Machine-learning estimates, not calculations

ML-DFT-r2SCAN run on hexagonal boron nitride, ruthenium interstitial migration, q=+2 finished: migration barrier = 0.81 eV